Calculated results with some random noise added

crystal	space group	case	functional	remark	result
zinc-blende gallium arsenide	-	silver hopping between interstitial positions, q = +1	approximate r2SCAN	-	migration barrier (in all three dimensions) 0.41 eV
corundum alumina	-	bromine hopping between interstitial positions, q = -1	approximate r2SCAN	-	migration barrier (in all three dimensions) 1.73 eV
baddeleyite-type hafnium oxide	-	defect pair of barium at the hafnium position and fluorine at the oxygen position (Ba_Hf–F_O)	approximate HSE06	the host may rearrange around Ba_Hf–F_O(+1)	transition level above valence band (+1/-1) 1.68 eV
rhombohedral yttrium oxyfluoride	-	hafnium hopping between interstitial positions, q = +4	approximate r2SCAN	r2SCAN's barrier changed by +0.34 eV from the smaller supercell to the larger, so it may not be converged in the cell's size; In r2SCAN the search met a form with two or more host atoms on other elements' sites, 3.1 eV under the path's top; The lowest form's or the saddle's largest moves, in the smaller cell and then in HSE06, add up to over 0.8 Å, so HSE06's value is less sure	migration barrier (within the (0 0 1) plane) 3.9 eV
wurtzite AlN	P63mc	Ca on Al's site next to interstitial H	approximate HSE06	-	transition level above valence band (+1/0) 0.27 eV
beta-silicon carbide	-	defect pair of boron at the carbon position and boron at the carbon position (B_C–B_C)	approximate HSE06	-	transition level above valence band (0/-1) 0.61 eV
monoclinic zirconia	P21/c	defect pair of hafnium at the zirconium position and a zirconium-site vacancy (Hf_Zr–V_Zr)	approximate HSE06	the host may rearrange around Hf_Zr–v_Zr(0); Hf_Zr–v_Zr can rearrange into a lower defect; the host may rearrange around v_Zr(0); v_Zr can rearrange into a lower defect	binding energy (positive if they attract) (between neutral defects) 0 eV
monoclinic ordered Hf0.5Zr0.5O2	Pc	defect pair of carbon at the oxygen position and lanthanum at the zirconium position (C_O–La_Zr), ordered mixed crystal	approximate HSE06	the host may rearrange around C_O–La_Zr(+3)	transition level above valence band (+3/+1) 2.94 eV
ZnO	P63mc	Mn migration by the interstitial mechanism, wurtzite, charge +2, unpaired electrons: 5	approximate r2SCAN	-	migration barrier (in all three dimensions) 0.33 eV
β-silicon nitride	-	defect pair of carbon at the nitrogen position and a nitrogen-site vacancy (C_N–V_N)	approximate HSE06	-	transition level above valence band (0/-1) 3.24 eV